Estimated by a model fitted to DFT

With ML-predicted HSE06 hybrid DFT, we obtain for interstitial C next to interstitial Cl in rutile SnO2 in P42/mnm an E<sub>bind</sub> (> 0 is attractive) for C<sub>i</sub>[0] + Cl<sub>i</sub>[+] + e⁻ → (C<sub>i</sub>-Cl<sub>i</sub>)[0] of 1.22 eV.

With ML-HSE06 hybrid DFT, we obtain for Br hopping between interstitial positions in zincblende AlAs in F-43m, #216 (q=-1) a migration barrier of 1.29 eV.

Calculations on Cl on N's site next to F on O's site in Si2N2O in Cmc21 with surrogate HSE06 hybrid DFT yield an E<sub>bind</sub> (> 0 is attractive) for neutral pair from neutral constituents of 1.67 eV.

Calculations on the (Bi<sub>Si</sub> + V<sub>C</sub>) complex in 4H-CSi with ML-estimated HSE06 hybrid DFT (remark: shallow levels aren't counted) yield an E<sub>c</sub> − ε(2+/+) of 2.37 eV.

With ML-predicted HSE06 hybrid DFT, we obtain for the (I<sub>O</sub> + Ti<sub>Hf</sub>) complex in monoclinic HfO<sub>2</sub> (remark: shallow levels aren't counted) an ε(+/0) − E<sub>v</sub> of 3.51 eV.

Calculations on the (Ga<sub>P</sub> + V<sub>P</sub>) complex in zincblende InP in F-43m, #216 with ML-HSE06 hybrid DFT yield an E<sub>bind</sub> (> 0 is attractive) for Ga<sub>P</sub>[+] + V<sub>P</sub>[+] → (Ga<sub>P</sub>-V<sub>P</sub>)[2+] of 0.53 eV.

With ML-estimated HSE06 hybrid DFT, we obtain for the (Te<sub>O</sub> + W<sub>Zr</sub>) complex in monoclinic O<sub>2</sub>Zr (remark: shallow levels aren't counted) an E<sub>c</sub> − ε(2−/3−) of 0.03 eV.

Calculations on B on Si's site next to Ca on Si's site in alpha-quartz SiO2 in P3221 with ML-estimated HSE06 hybrid DFT (remark: shallow levels aren't counted) yield an ε(0/−) − E<sub>v</sub> of 2.61 eV.

With ML-estimated HSE06 hybrid DFT, we obtain for Cl replacing N next to vanadium at an interstitial site in w-AlN (remark: shallow levels aren't counted) an ε(4+/3+) − E<sub>v</sub> of 1.97 eV.

With ML-estimated r2SCAN meta-GGA, we obtain for Ti migration by the interstitial mechanism in GaSb in F-43m (zinc-blende, charge 0) a migration barrier of 1.12 eV.

With surrogate r2SCAN meta-GGA, we obtain for Ru hopping between interstitial positions in bulk 2H-MoS<sub>2</sub> in P6<sub>3</sub>/mmc, #194 (q=0) a migration barrier of 1.36 eV.

Calculations on the (Ga<sub>Hf</sub> + F<sub>i</sub>) complex in HfO<sub>4</sub>Zr in Pc, #7 (an ordered alloy) with surrogate HSE06 hybrid DFT (remark: shallow levels aren't counted) yield an E<sub>c</sub> − ε(2−/4−) of 0.29 eV.